Rough figures, taken from calculations and perturbed at random

Formula; Case; Theory; Fermi-level-dependent binding energy at mid-gap [eV]
monoclinic HfO2; C-on-O substitution in the first coordination shell of a vacancy left by a missing O atom; approximate HSE06; 1.76